Values estimated by a neural network for real and hypothetical materials:

Q: What does ML-DFT-r2SCAN give for CuH2Te2O6 (P-1) (remark: without LO-TO splitting)?
A: The ω_max(Γ) is 3407 cm⁻¹.